Estimates, from a fitted model

Columns: ML-estimated mean atomic volume [Å³]; ML-estimated Debye temperature θ_D [K]; ML-estimated thermal conductivity [W/(m K)]
Mg₃Rb₄F₁₀: 14.91 405 2.9
K₀.₄Rb₀.₆LaS₂ [#166]: 29.8 250 2.0
YZr₄BaN₇: 14.24 507 3.2
YKSe₂S₆: 25.6 209 1.1
SiH₈N₂OF₆: 8.33 382 1.5
CuSbP₂O₆: 13.98 320 2.7
barium arsenide: 36.7 175 0.9
KSrAsSe3: 30.3 179 0.8
AgHf₂H₃: 10.96 288 27
CsTmCd₀.₃Zn₀.₇Te₃: 35.4 145 0.69
SnKN₅H: 15.11 287 2.5
PH₇C₂O₂ [#15]: 9.50 307 1.9
YKSiSe₄: 27.9 196 1.2
Al5CsO8 [Pbca]: 13.19 529 3.8
Ti3V2Ni4Sb5P: 17.28 343 3.3
OGa₂P₂: 17.57 362 5.1